Machine-learning estimates for real and hypothetical materials (not first-principles results).

- F$_{2}$O$_{10}$SrTa$_{3}$TeTl (P1): ML-HSE06 estimated bandgap 3.93 eV
- GaMg$_{2}$N$_{4}$Sb (Pmn2$_{1}$), Fe atom occupying a Ga lattice site ($\mathrm{Fe_{Ga}}$): an ML model of the study of a defect (r²SCAN, against HSE06's band edges) (remark: further charges may be stable) defect formation enthalpy at mid-gap E$_{F}$ under the growth conditions most favourable to the defect 0.69 eV
- cubic NdHg (110)/orthorhombic Rb$_{2}$ZnCl$_{4}$ (010) Schottky contact: ML-r²SCAN+rVV10 with HSE06 band edges (remark: this method failed a lab check; 4f levels left out) φ$_{Bn}$ 0.92 eV
- CsCoPO4 (P21/c): ML-PBEsol estimated bandgap 1.48 eV
- Lu$_{6}$MoO$_{12}$ (R$\bar{3}$), Li in an interstitial position ($\mathrm{Li_{i}}$): ML-DD-RSH-CAM (remark: further charges may be stable) (0/+) donor level above the valence band 3.39 eV
- Br$_{7}$Cs$_{8}$F (P2$_{1}$): ML-r²SCAN+rVV10 hole effective mass 8.5 m₀
- NbTa3Rh8 (P3m1): ML-r2SCAN plasma frequency 2.85 eV
- GaMg$_{2}$Pt$_{3}$(0001) (R$\bar{3}$m): ML-r2SCAN work function φ 3.97 eV
- HfInPSe$_{6}$ (P2$_{1}$/c): ML-r²SCAN+rVV10 bulk modulus B 21.7 GPa
- ZrZn2In5Co2 (Fm-3m), (100) surface: ML-r2SCAN specific surface energy 0.90 J m⁻²
- amorphous Si19Te75Se6: ML-r²SCAN with HSE06's shift (remark: a learned potential made the glass; this method failed a lab check) estimated Tauc optical gap 0.82 eV
- Fe$_{12}$Ga$_{6}$W$_{7}$ (R$\bar{3}$m), W–Fe antisite pair, charge: 0: ML-r2SCAN energy cost of swapping two nearby atoms 0.17 eV
- crystalline Ti$_{3}$Os on an a-SiO$_{2}$ substrate: ML-r2SCAN (remark: a learned potential made the glass; this method failed a lab check) effective work function 3.86 eV
- As$_{2}$Ca$_{2}$Hg$_{3}$Mg$_{2}$S$_{5}$Sr (P$\bar{1}$): ML-r2SCAN optical dielectric constant calculated with r2SCAN 7.04
- P42/mnm MnF2(110) on R-3c Al2O3(01-12): ML-r²SCAN+rVV10 with HSE06 band edges valence band discontinuity ΔE$_{v}$ (positive if higher in the film) 1.57 eV
- hexagonal Zr$_{2}$N$_{2}$S (0001)/cubic TlBr (110) interface: ML-r²SCAN+rVV10 with HSE06 band edges valence band discontinuity ΔE$_{v}$ (positive if higher in the film) 0.50 eV